# Values estimated by a neural network for known or invented materials (not calculations)

Ba<sub>8</sub>Sr<sub>2</sub>Te<sub>4</sub>PdF<sub>30</sub> (space group I4/m, #87)
functional: ML-PBEsol
remark: without LO-TO splitting
highest phonon wavenumber at q = 0 (without LO–TO splitting): 489 cm^-1

ordered Ga<sub>0.5</sub>Al<sub>0.5</sub>P (space group P3m1, #156)
functional: ML-r2SCANh
remark: without LO-TO splitting
highest phonon wavenumber at q = 0 (without LO–TO splitting): 436 cm^-1